{"compound": "non-crystalline Te82Si12In6", "method": "ML-r2SCAN+rVV10", "remark": "a learned potential made the glass", "density [g/cm³]": 5.28}
{"compound": "non-crystalline Ti0.53Al0.4Y0.07O0.57N0.79", "method": "ML-r2SCAN+rVV10", "remark": "a learned potential made the glass", "density [g/cm³]": 3.90}
{"compound": "amorphous B60Si25Hf15 oxide", "method": "ML-r2SCAN+rVV10", "remark": "a learned potential made the glass", "density [g/cm³]": 3.07}
{"compound": "amorphous Hf53La24Co23 oxide", "method": "ML-r2SCAN+rVV10", "remark": "a learned potential made the glass", "density [g/cm³]": 7.94}
{"compound": "non-crystalline SnO2-WO3-In2O3 (molar ratio 68.9:21.9:9.3)", "method": "ML-r2SCAN+rVV10", "remark": "a learned potential made the glass", "density [g/cm³]": 6.66}
{"compound": "non-crystalline W52Se25As23", "method": "ML-r2SCAN+rVV10", "remark": "a learned potential made the glass", "density [g/cm³]": 11.28}
{"compound": "a-P39W36Co25", "method": "ML-r2SCAN meta-GGA", "remark": "a learned potential made the glass", "density [g/cm³]": 11.56}
{"compound": "amorphous Si90B10 oxynitride with 30% N", "method": "ML-r2SCAN+rVV10", "remark": "a learned potential made the glass", "density [g/cm³]": 2.43}